Rough figures, taken from calculations and perturbed at random

Q: What does approximate HSE06 give for the Ga_In-N_O pair in bixbyite In2O3?
A: The defect-pair binding energy for Ga_In(0) + N_O(+3) → Ga_In–N_O(+3) is 0.95 eV.

Q: What does approximate HSE06 give for the 1NN complex of the S-on-O substitution with the Zr_Si substitutional defect in quartz (SiO2) in P3221?
A: The binding energy (positive if they attract) (S_O(0) + Zr_Si(-1) → S_O–Zr_Si(-1)) is 0.66 eV.

Task: estimate the approximate HSE06 result for a nearest-neighbor pair of a missing O atom and substitutional Cl on the O sublattice in monoclinic ZrO2 in P21/c.
Answer: charge-conserving binding energy for Cl_O(+1) + v_O(0) → Cl_O–v_O(+1) 0.39 eV

Q: What does approximate HSE06 give for a complex of Sn on the Hf sublattice and one O atom in an interstitial position at nearest-neighbour separation in monoclinic HfO2 in P21/c?
A: The binding energy associated with Sn_Hf(0) + O_i(0) → Sn_Hf–O_i(0) is -0.3 eV.

Task: estimate the approximate HSE06 result for the Ga_Zn-O_i pair in crystalline InGaZnO4, with Ga and Zn ordered in rows.
Answer: fixed-charge binding energy (q = +1) -0.32 eV

Task: estimate the approximate HSE06 result for C in place of one Al atom next to a Zn atom occupying an Al site in alpha-Al2O3 in R-3c (remark: C_Al–Zn_Al(-3) has rearranged away from the named sites; the host may rearrange around C_Al–Zn_Al(-3); the host may rearrange around C_Al(-2)).
Answer: energy gain upon C_Al(-2) + Zn_Al(-1) → C_Al–Zn_Al(-3) 0.37 eV

Q: What does approximate HSE06 give for the Al-on-Ga substitution directly beside substitutional N on the O site in monoclinic Ga2O3?
A: The defect-pair binding energy for Al_Ga(0) + N_O(0) → Al_Ga–N_O(0) is 0.32 eV.

Q: What does approximate HSE06 give for a nearest-neighbor pair of tin at a gallium site and cadmium on the gallium site in wurtzite GaN?
A: The binding energy of the neutral pair is 3.19 eV.

Q: What does approximate HSE06 give for the Nb-on-Mo substitution in the first coordination shell of Cl at a site normally held by S in bulk 2H-MoS2?
A: The binding energy (positive if they attract) (Cl_S(0) + Nb_Mo(-1) → Cl_S–Nb_Mo(-1)) is 0.03 eV.

Task: estimate the approximate HSE06 result for a vacancy of Cu next to a vacancy of O in cuprite Cu2O.
Answer: binding energy evaluated at the conduction band's bottom -0.11 eV

Q: What does approximate HSE06 give for silicon on the carbon site next to an extra, interstitial hydrogen atom in diamond?
A: The binding energy (positive if they attract) (Fermi level at the conduction band's bottom) is 0.13 eV.

Q: What does approximate HSE06 give for Sc on Si's site next to a vacancy of Si in 4H-SiC (remark: Sc_Si–v_Si(0) can rearrange into a lower defect; the host may rearrange around Sc_Si–v_Si(0); Sc_Si–v_Si can rearrange into a lower defect; v_Si can rearrange into a lower defect)?
A: The pair binding energy (Sc_Si(0) + v_Si(0) → Sc_Si–v_Si(0)) is 0.7 eV.